Estimates for ideal, clean interfaces

## Cu (100) deposited on PdAs2 (110)
ML-r²SCAN+rVV10 results
work of separation W_sep: 2.1 J/m²

## MgF2 (110) deposited on BaO (100)
ML-r²SCAN+rVV10 results
work of separation W_sep: 0.41 J/m²

## Nb(110) on ZrSiO4(101) (zircon structure)
ML-r²SCAN+rVV10 results
remark: this method failed a lab check: a work of adhesion's change between two substrates
work of separation W_sep: 1.79 J/m²

## PrMg2 (110) deposited on YNi2 (110)
ML-r²SCAN+rVV10 results
work of separation W_sep: 2.86 J/m²